LaScO3/KTaO3 heterojunction on a (001) Sr0.5Ca0.5Zr0.75Ti0.25O3 substrate; an ML model of a dielectric-dependent hybrid with spin–orbit coupling (remark: this method failed a lab check); electron barrier from the first layer into the second: -2.53 eV
SrZr0.5Ti0.5O3/K0.5Ag0.5NbO3 heterojunction on a (001) SrSnO3 substrate; an ML model of a dielectric-dependent hybrid with spin–orbit coupling (remark: this method failed a lab check); electron barrier from the first layer into the second: -1.31 eV
LaAl0.25Lu0.75O3/Ca0.5Pb0.5SnO3 heterojunction on a (001) CaZrO3 substrate; an ML model of a dielectric-dependent hybrid with spin–orbit coupling (remark: this method failed a lab check); electron barrier from the first layer into the second: -2.98 eV
β-Ga2O3/β-Al0.75In0.5Ga0.75O3 heterojunction on a (001) β-Al0.5In0.25Ga1.25O3 substrate; an ML model of a dielectric-dependent hybrid with spin–orbit coupling (remark: this method failed a lab check); electron barrier from the first layer into the second: 0.10 eV
β-AlIn0.25Ga0.75O3/β-Al1.25In0.5Ga0.25O3 heterojunction on a (010) β-Al0.5Ga1.5O3 substrate; an ML model of a dielectric-dependent hybrid with spin–orbit coupling (remark: this method failed a lab check); electron barrier from the first layer into the second: -0.26 eV
β-Al1.5In0.25Ga0.25O3/β-AlIn0.5Ga0.5O3 on β-Al0.5Ga1.5O3(010); an ML model of a dielectric-dependent hybrid with spin–orbit coupling (remark: this method failed a lab check); electron barrier from the first layer into the second: -1.01 eV
Sr0.5Ca0.5TiO3/Sr0.5Pb0.5HfO3 heterojunction on a (001) K0.5Ag0.5TaO3 substrate; an ML model of a dielectric-dependent hybrid with spin–orbit coupling (remark: this method failed a lab check); electron barrier from the first layer into the second: 1.03 eV
β-Al0.25In0.5Ga1.25O3/β-Al0.75In0.25GaO3 heterojunction on a (−201) β-In0.25Ga1.75O3 substrate; an ML model of a dielectric-dependent hybrid with spin–orbit coupling (remark: this method failed a lab check); electron barrier from the first layer into the second: 0.47 eV
LaAl0.25Y0.75O3/K0.5Na0.5Ta0.25Nb0.75O3 on LaSc0.25In0.75O3(001); an ML model of a dielectric-dependent hybrid with spin–orbit coupling (remark: this method failed a lab check); electron barrier from the first layer into the second: -3.48 eV
K0.5Ag0.5TaO3/Ba0.5Ca0.5SnO3 heterojunction on a (001) SrTiO3 substrate; an ML model of a dielectric-dependent hybrid with spin–orbit coupling (remark: this method failed a lab check); electron barrier from the first layer into the second: 0.11 eV
β-AlIn0.25Ga0.75O3/β-Ga2O3 on β-Al0.25In0.5Ga1.25O3(010); an ML model of a dielectric-dependent hybrid with spin–orbit coupling (remark: this method failed a lab check); electron barrier from the first layer into the second: -0.62 eV
β-Al0.25In0.25Ga1.5O3/β-Al0.75Ga1.25O3 heterojunction on a (001) β-Al1.25Ga0.75O3 substrate; an ML model of a dielectric-dependent hybrid with spin–orbit coupling (remark: this method failed a lab check); electron barrier from the first layer into the second: 0.77 eV